InSe3Si (P-31m), zirconium interstitial (Zr_i) | an ML model of the study of a defect (r2SCAN+rVV10, against HSE06's band edges) (remark: further charges may be stable) | defect formation energy at mid-gap under the most favorable growth conditions 1.2 eV
As35Te31Sb18Ni16 glass | ML-r2SCAN+rVV10 (remark: a learned potential made the glass) | Young modulus 30 GPa
AgHf2(AsO4)3 (R-3c) | ML-r2SCAN | enthalpy of formation -2.1 eV per atom
Al3Zr(110) (Pm-3m) | ML-RPBE | CO adsorption energy (RPBE) -1.1 eV
Pd4SiV3 (R-3m) | ML-r2SCAN | enthalpy of formation -0.4 eV per atom
Ca2Ag2Fe (P4/mbm) | ML-r2SCAN | Drude plasma frequency 3.1 eV
melt-quenched amorphous Al0.58La0.42O0.879N0.414 | ML-r2SCAN (remark: a learned potential made the glass) | static relative permittivity 18
W (Pm-3n), isolated Pt solute atom | ML-r2SCAN | solution energy relative to the elemental solute -0.1 eV
AgF8FeNi2 (I4/mmm) | ML-HSE06 | electronic dielectric constant 2.7
BiFPo (P3m1) | ML-r2SCAN+rVV10 | enthalpy of formation -1.1 eV per atom
B9CdLu3O19 (P21/c) | ML-r2SCAN | estimated E_gap 5.2 eV
InLa3Te5 (Cmcm) | ML-r2SCAN+rVV10 | hole mass 0.7 m₀
PbTiO3/LaxBi1−xScO3 (x = 0.5) on a (001) CaZr0.75Hf0.25O3 substrate | an ML model of a dielectric-dependent hybrid with spin–orbit coupling (remark: this method failed a lab check) | hole barrier from PbTiO3 into La0.5Bi0.5ScO3 0.3 eV
MgTiO3(0001) (R-3)/RuSb2(110) (Pnnm) heterojunction, lattice match 2 | ML-r2SCAN+rVV10 with HSE06 band edges | hole barrier from MgTiO3 into RuSb2 -2.5 eV
Ba2S4Ti (Pnma), nickel atom occupying a titanium lattice site (Ni_Ti) | ML-DD-RSH-CAM (remark: further charges may be stable) | ε(0/1−) − E_v 1.1 eV
MoS2(0001) (R3m) with a Cu2CdGeSe4(001) (I-42m) overlayer | ML-r2SCAN+rVV10 (remark: this method failed a lab check) | work per unit area to separate the interface into two free surfaces 0.4 J m⁻²